{"formula": "Mg2Rh2Zn", "sg": "P4/mbm, No. 127", "xc": "ML-DFT-r2SCAN", "highest plasma frequency ωp in any direction [eV]": 4.01}
{"formula": "AlMgPd4", "sg": "F-43m, No. 216", "xc": "ML-DFT-r2SCAN", "ratio of absorption cross-section to particle volume for a small sphere suspended in water at wavelengths of 400 to 700 nm [μm²/μm³]": 18.8}
{"formula": "GaHf4MgSc2", "sg": "R-3m, No. 166", "xc": "ML-DFT-r2SCAN", "lowest bare plasma energy over all polarisations [eV]": 2.15}
{"formula": "LaMg5Pt2", "sg": "Pmm2, No. 25", "xc": "ML-DFT-r2SCAN", "reflectance at 633 nm [%]": 68.2}
{"formula": "Cu6Ir3Ni3Ta2", "sg": "Pmma, No. 51", "xc": "ML-DFT-r2SCAN", "crystal binding energy relative to isolated atoms [eV/atom]": 5.52}
{"formula": "In2O9Sr3W", "sg": "Immm, No. 71", "xc": "ML-DFT-r2SCAN", "electron polaron binding energy [meV]": 297}
{"formula": "Ho5In3", "sg": "P63/mcm", "xc": "ML-DFT-r2SCAN", "lowest plasma frequency ωp [eV]": 1.60}
{"formula": "GeInO6Sb", "sg": "P-31c, No. 163", "xc": "ML-DFT-r2SCAN", "normal-incidence reflectivity from ε∞": 0.112}
{"formula": "B4Co3GaHf4Ru8", "sg": "P1, No. 1", "xc": "ML-DFT-r2SCAN", "Re(ε) at 633 nm": 11.7}
{"formula": "F2Ra", "sg": "Pbcn, No. 60", "xc": "ML-r²SCAN shifted to the HSE06 gap", "refractive index in the long-wavelength limit": 1.532}
{"formula": "Au15Cs10Cu15S12Te8", "sg": "P63/mmc, No. 194", "xc": "ML-r²SCAN+rVV10 shifted to the HSE06 gap", "photovoltaic efficiency limit of a 0.5 μm film from direct optical transitions [%]": 20.7}
{"formula": "CaCo2Ni3", "sg": "Cmmm, No. 65", "xc": "ML-DFT-r2SCAN", "log-log slope of magnetic moment versus volume": 0.59}
{"formula": "Na3Sc2GaCo2O12", "sg": "Im-3", "xc": "ML-r²SCAN+U", "magnetisation μ0M [T]": 0.062}
{"formula": "Ca3Au4Sn", "sg": "R-3m", "xc": "ML-DFT-r2SCAN", "ρ0λ product [×10⁻¹⁶ Ω m²]": 20.5}
{"formula": "AlLa2N5W", "sg": "P42/mbc, No. 135", "xc": "ML-r²SCAN shifted to the HSE06 gap", "refractive index in the long-wavelength limit": 2.69}
{"formula": "BaFe3Ga8Pd13", "sg": "I4/mmm, No. 139", "xc": "ML-DFT-r2SCAN", "imaginary part of the dielectric constant due to interband transitions at 1 eV": 39.6}